Calculated results with some random noise added

According to approximate HSE06, the (V_{O}–V_{O}) defect complex in low quartz (SiO₂) has a binding energy (positive if they attract) (Fermi level at mid-gap) of 0.05 eV.
According to approximate HSE06, the (S_{C}–S_{C}) defect complex in cubic diamond (C) has a transition level above valence band (+2/+1) of 2.74 eV.
At the approximate HSE06 level, the (B_{Si}–Oᵢ) defect complex in β-Si₃N₄ [P6₃/m] (remark: B_Si–O_i(+1) can rearrange into a lower defect; B_Si–O_i can rearrange into a lower defect) shows a binding energy (positive if they attract) (Fermi level at the valence band's top) of 1.46 eV.
At the approximate r²SCAN level, interstitial N (Nᵢ) diffusion in wurtzite BeO [P6₃mc] (charge state -1) shows a migration barrier (in all three dimensions) of 1.71 eV.
According to approximate HSE06, the (Mn_{Ga}–Zn_{Ga}) defect complex in wurtzite GaN [P6₃mc] has a binding energy (positive if they attract) (Mn_Ga(0) + Zn_Ga(-1) → Mn_Ga–Zn_Ga(-1)) of 0.31 eV.
At the approximate HSE06 level, the (F_{O}–W_{Hf}) defect complex in ordered Hf₀.₅Zr₀.₅O₂ [Pc] (compositionally ordered alloy) shows a binding energy (positive if they attract) (F_O(+1) + W_Hf(+2) → F_O–W_Hf(+3)) of -0.52 eV.
According to approximate r²SCAN, V_{As}-mediated Te_{As} diffusion in zincblende BAs [F-43m] (charge state -2) (remark: In r2SCAN the search met a form with two or more host atoms on other elements' sites, 8.0 eV under the path's top; The r2SCAN search in 64 sites also met a path whose top is at only about 7.8 eV; The program warned of excitonic_instability at the lowest form or on the highest hop, so an electronic state may not be the lowest) has a migration barrier (in all three dimensions) of 9.23 eV.
According to approximate HSE06, the (Si_{Al}–Zr_{Al}) defect complex in wurtzite AlN (remark: the host may rearrange around Si_Al–Zr_Al(-1); the host may rearrange around Si_Al–Zr_Al(-2)) has a transition level above valence band (-1/-2) of 5.64 eV.
According to approximate HSE06, interstitial Li (Liᵢ) diffusion in zincblende ZnSe [F-43m] (charge state +1) has a migration barrier (in all three dimensions) of 0.39 eV.
According to approximate r²SCAN, interstitial Pd (Pdᵢ) diffusion in hexagonal La₂O₃ [P-3m1] (charge state +2) has a migration barrier (within the (0 0 1) plane) of 1.18 eV.
According to approximate HSE06, interstitial Ca (Caᵢ) diffusion in garnet Y₃Al₅O₁₂ [Ia-3d] (charge state +2) has a migration barrier (in all three dimensions) of 1.43 eV.
According to approximate HSE06, S on C's site next to Si on C's site in 4H-SiC [P63mc] has a binding energy (positive if they attract) (S_C(0) + Si_C(0) → S_C–Si_C(0)) of -0.07 eV.
According to approximate HSE06, N on S's site next to a vacancy of S in 2H-WS2 [P63/mmc] has a binding energy (positive if they attract) (N_S(0) + v_S(0) + h⁺ → N_S–v_S(+1)) of 0.83 eV.
According to approximate HSE06, V_{O}-mediated Cl_{O} diffusion in rutile TiO₂ [P4₂/mnm] (charge state +3) has a migration barrier (in all three dimensions) of 1.84 eV.
At the approximate HSE06 level, La on Zr's site next to interstitial F in monoclinic ZrO2 [P21/c] (remark: La_Zr–F_i(+1) can rearrange into a lower defect; the host may rearrange around La_Zr–F_i(+1); a lower state of La_Zr–F_i(+1) may be missing; the host may rearrange around La_Zr–F_i(0)) shows a transition level above valence band (+1/0) of 0.59 eV.
At the approximate r²SCAN level, V_{Cu}-mediated Pd_{Cu} diffusion in fcc Cu [Fm-3m] shows a migration barrier (in all three dimensions) of 1.41 eV.